Source of all values: a machine-learned model estimating the named method's output, not calculations or measurements. Some random noise has been added.

Estimated binding energy (energy released when two neutral defects form a neutral pair) for a single Co interstitial and B occupying one Cd site in adjacent positions in the CdTe (F-43m) lattice (estimated HSE06): 2.2 eV.
Within the estimated HSE06 approximation, the pairwise binding energy for bulk hexagonal BN with the W_i defect sitting right next to the Bi-on-B substitution (remark: all defects neutral) takes the value about 1.71 eV.
Based on estimated HSE06, the interstitial trapping energy for the S4V cluster in silicon after capturing one Mo atom in an interstitial position (remark: all defects neutral) is estimated at 0.5 eV.
Using estimated HSE06, we find that the neutral-pair binding energy for a complex of substitutional Br on the Ge site and interstitial Hf at nearest-neighbour separation in SiGe (F-43m) is 2.52 eV.
[estimated HSE06] The binding energy (neutral pair relative to its separate neutral parts, positive if bound) for vanadium occupying one La site next to one Cl atom in an interstitial position in LaAlO3 is 7.2 eV.
The value we adopt for the estimated HSE06 incremental interstitial binding energy of the Au_i defect bound to a monovacancy with one Sb substituted in its first shell in silicon (remark: all defects neutral) is about 4.97 eV.
Evaluating the pairwise binding energy for the Pd_i defect and substitutional Te in adjacent positions in the Si (Fd-3m) lattice (remark: all defects neutral) with estimated HSE06 gives 0.8 eV.
In the estimated HSE06 description of an extra Nb atom between lattice sites as a nearest neighbour of Sr occupying one Al site in θ-Al2O3, the neutral-pair binding energy is about 5.99 eV.
For the pairing energy (isolated neutral defects minus neutral pair, positive if bound) for the N interstitial in the first coordination shell of Zn substituting for Si in zircon, ZrSiO4, the estimated HSE06 value is 3.99 eV.
The entry for a vacant site bordered by one Zn and two C in substitutional positions in silicon (remark: all defects neutral) records the estimated HSE06 overall binding energy as 2.47 eV.
Estimated r2SCAN predicts the segregation energy (best interface site versus semiconductor bulk, negative values favour pile-up) for one In atom in place of a host Si atom sitting between the Pb film and the Si(001) surface (remark: an idealized interface) to be -1.1 eV.
The estimated HSE06 prediction for the pairwise binding energy of a substitutional Ag atom and one Hf atom in place of a host Si atom side by side in Si (Fd-3m) (remark: all defects neutral) is 1.3 eV.
In the estimated HSE06 description of substitutional P on the O site paired with one Ag atom in place of a host La atom at nearest-neighbour distance in La2O3, the binding energy (drop in energy from two distant neutral defects to one neutral pair) is 1.2 eV.
For reference, the estimated r2SCAN segregation energy (best interface site versus semiconductor bulk, negative values favour pile-up) for an interface between Ca5Si3 (relaxed from COD 1525743) and Ge(111) containing one Nb atom in an interstitial position (remark: an idealized interface) is about -0.9 eV.
